Approximate values: calculated results with some random noise added.

The approximate r2SCAN meta-GGA value of the ΔG_seg (bulk → GB) for Tc in Au at 500 K is -0.28 eV.
The conduction band offset (AlP₀.₁₂₅Sb₀.₈₇₅ relative to MgSe₀.₈₁₂₅Te₀.₁₈₇₅) obtained with approximate HSE06 + SOC for the MgSeTe (Te content 18.75%)/AlPSb (Sb content 87.5%) heterojunction, (110) orientation, at the in-plane lattice constant of GaSb (remark: this method failed a lab check: barrier for electrons) is about 0.2 eV.
Our approximate r2SCAN meta-GGA estimate of the upper bound to the energy barrier for migration in three dimensions for Au hopping between interstitial positions in rutile tin(IV) oxide (P4₂/mnm, #136, singly positive) is 0.77 eV.
Note on the Zn₀.₈₇₅Cd₀.₁₂₅S₀.₅₆₂₅Te₀.₄₃₇₅/Hg₀.₃₇₅Zn₀.₆₂₅S₀.₄₃₇₅Se₀.₅₆₂₅ heterojunction, (001) orientation, at the in-plane lattice constant of Cd₀.₅₆₂₅Mg₀.₄₃₇₅S: valence band offset (Zn₀.₈₇₅Cd₀.₁₂₅S₀.₅₆₂₅Te₀.₄₃₇₅ relative to Hg₀.₃₇₅Zn₀.₆₂₅S₀.₄₃₇₅Se₀.₅₆₂₅) with approximate HSE06 + SOC is 0.25 eV.
When N at the O position in ZnO (zinc monoxide) is treated with approximate HSE06 hybrid DFT, the metastable (2+/+) double donor level above the valence band is about 0.1 eV.
The approximate r2SCAN+rVV10 with HSE06 band edges data give the valence band offset (WTeSe relative to Mo₀.₇₅W₀.₂₅Se₂) for Mo0.75W0.25Se2 on WTeSe (remark: this method failed a lab check: barrier for holes) as about 0.0 eV.
The approximate HSE06 hybrid DFT partition energy in Si₀.₅Ge₀.₅ relative to Si for interstitial H at the Si₀.₅Ge₀.₅/Si(111) interface (areal density 1.95 × 10¹⁴ cm⁻²) (remark: the alloy is an ordered stand-in) is about 0.00 eV.
Turning to the P–P complex (P_Ge–P_Ge) in α-quartz germanium(IV) oxide (remark: the host may rearrange around P_Ge–P_Ge(0); the host may rearrange around P_Ge(-1)), the approximate HSE06 hybrid DFT E_b for P_Ge⁻ + P_Ge⁺ → (P_Ge–P_Ge)⁰ (positive = bound) amounts to about 0.72 eV.
At the approximate r2SCAN meta-GGA level, the energy to transfer the dopant from the Al₀.₅Ga₀.₅As interior to the interface for beryllium sitting on aluminum or gallium sites where the Al₀.₅Ga₀.₅As layer meets the underlying GaAs(001) (areal density 0.78 × 10¹⁴ cm⁻²) is about -0.18 eV.
Going by approximate HSE06 hybrid DFT, the partition energy in Si₀.₅Ge₀.₅ relative to Ge for O as an interstitial at the interface of Si0.5Ge0.5 on Ge(001) (1.55×10¹⁴ per cm²) (remark: the alloy is an ordered stand-in) should be -1.73 eV.
The approximate r2SCAN with HSE06 band edges data give the hole Schottky barrier for NbN on Si(001) (remark: this method failed its lab check) as about 0.3 eV.
We consider GaAs0.8125P0.1875/GaAs0.9375P0.0625 on GaAs(001), for which the approximate HSE06 + SOC valence band offset (GaAs₀.₈₁₂₅P₀.₁₈₇₅ relative to GaAs₀.₉₃₇₅P₀.₀₆₂₅) is about -0.17 eV.
If approximate r2SCAN+rVV10 with HSE06 band edges is used for ScOBr/MgBr₂ bilayer, the resulting conduction band offset (ScOBr relative to MgBr₂) is about -0.80 eV.
